Approximate values from a learned model for possibly hypothetical materials (not first-principles results):

crystal; space group; method; E_form [eV atom⁻¹]
Zr4Ti3Zn6CrFe12; I4/mmm; ML-DFT-r2SCAN; -0.06
KWBrMoO6; R-3m; ML-DFT-r2SCAN; -2.06
KTlPuCl6; Cc; ML-r2SCAN+U+rVV10; -1.89
Tb2Cr4Ge3C3; P-4m2; ML-DFT-r2SCAN; -0.34